1. AgZnPO4 (Amm2): ML-r2SCAN static dielectric constant 7
2. GeNb(PO4)3 (R3c): ML-r2SCAN static dielectric constant 9
3. Li4Al2W5Sb4O25 (Cmc21): ML-r2SCAN static dielectric constant 20
4. NaRa4Sc2B8O18Cl3 (P42nm): ML-r2SCAN static dielectric constant 9
5. CaYInGeO6 (Pc): ML-HSE06 static dielectric constant 18
6. Mg10Ti3Sn2O20 (I4mm): ML-r2SCAN static dielectric constant 17
7. Bi3(SeO6)(BO3) (P63): ML-r2SCAN static dielectric constant 26
8. KSbO3 (C2/m): ML-PBE0 static dielectric constant 8
9. Bi2Mg4O9 (R-3c): ML-r²SCAN and HSE06 static dielectric constant 10
10. GeFSe (Pnna): ML-r²SCAN and r²SCAN+rVV10 static dielectric constant 9
11. Sr2Ca2Sb2O (I4/mmm): ML-r²SCAN and r²SCAN+rVV10 static dielectric constant 17
12. Na2Mn2Se3 (C2/c): ML-r²SCAN and HSE06 static dielectric constant 9